InRu₆Zr₅ in Immm / ML-r2SCAN / magnitude of the spin polarization at the Fermi level 6.1 %
Ru₁₀Ga₁₂Mn₃Y₃ in Immm / ML-r2SCAN / K 147 GPa
ScRh4PdAu2 in P4/mmm / ML-r2SCAN / abs. cross section per particle volume (small sphere in water, 400–700 nm) 13.3 μm²/μm³
Mg5V10In6BiAs2 in Cm / ML-r2SCAN / imaginary dielectric function ε2 (interband only) at 0.5 eV 34.9
CaTiSiO5 in C2/c / ML-r2SCAN / mean longitudinal optical phonon energy 77.7 meV
Si₁₋ₓGeₓ (x = 0.1875)/Si on a (001) In₀.₁₈₇₅Ga₀.₈₁₂₅P substrate / ML-HSE06 + SOC / predicted bandgap of the second layer 1.03 eV
Hg₄BiTlS₄ in F4̄3m / ML-r2SCAN+rVV10 / imaginary part of the relative permittivity at 633 nm 4.6
Na₄GeSi₂Se₆ in C2 / ML-r2SCAN+rVV10 / E(VB) − E(VB−1) 0.597 eV
Bi2MnTiO6 in Pm, at 300 K / ML-r2SCAN+U / median mean free path of heat carriers 17.2 nm
AlZn₂AsO₆ in C2/c / ML-r2SCAN / vibrational Helmholtz free energy at 50 K 77.3 meV per atom
Nb₂Se₃(101̄) [P2₁/m] covered by YGe(111) [Cmcm] / ML-r2SCAN+rVV10 / V_CPD -1.11 eV
CsIn in P-1 / ML-r2SCAN+rVV10 / density of states at the Fermi level 0.297 per eV per atom
Cs3Zn5Ga2AgTe9 in P-3 / ML-r2SCAN+rVV10 and r2SCAN / mean longitudinal optical phonon energy 16.1 meV
LiMgN in F-43m / ML-r2SCAN / vibrational Helmholtz free energy at 50 K 76.0 meV per atom
Hg2SnGeP4 in I-4 / ML-r2SCAN / vibrational Helmholtz free energy at 50 K 35.7 meV per atom
PtCuF4 in P21/c / ML-PBEsol+U / combined IR intensity of all vibrational modes 1204 km/mol